| compound | functional | remark | work of separation [J/m²] |
|---|---|---|---|
| Pm-3m HfIr3(110) on Cmc21 Rb2S3(100) | ML-r2SCAN+rVV10 | this method failed a lab check | 2.4 |
| film of cubic AgBr(110) on pyrochlore La2Zr2O7(110) | ML-r2SCAN+rVV10 | this method failed a lab check | 0.6 |